Approximate values from a learned model for materials that may not exist

Calculations on a neutral $\mathrm{Va_{Mg}}$ center in Ca$_{4}$Gd$_{15}$Mg$_{15}$Ni$_{4}$ [R-3m] (Mg-rich) with ML-DFT-r2SCAN yield a defect formation enthalpy ΔH$_{f}$ of 1.05 eV.